Estimates, from a fitted model

Each compound, then its ML-estimated band gap [eV]
Na0.8Ag1.2SrSnS4 is 2.09
K10Be4Ge3.68Si0.32S17 is 3.41
InGa0.94CuGe0.06S3.5 is 1.99
BaCeSn0.4Ge1.6Se6 is 1.67
Nd2CaVO6 is 1.14
B3KO5 is 6.86
Cu7Sn3Te7Se3 is 0.43
K2.4Na0.6P is 1.12